ML estimates for real and hypothetical materials (not simulated directly).

Task: estimate the ML-r2SCAN+rVV10 result for ZnRuF7 (zinc ruthenium fluoride) (Cmmm, #65) (remark: without LO-TO splitting).
Answer: top optical phonon 727 cm-1

Task: estimate the ML-r²SCAN result for Cs3BiF8 (cesium bismuth fluoride) (P63mc, #186) (remark: without LO-TO splitting).
Answer: top optical phonon 535 cm-1

Q: What does ML-r2SCANh give for ZnInAlO4 (zinc indium aluminum oxide) (P21, #4) (remark: without LO-TO splitting)?
A: The top optical phonon is 775 cm-1.

Q: What does ML-HSEsol give for Mg3HgTe8 (R-3) (remark: without LO-TO splitting)?
A: The top optical phonon is 228 cm-1.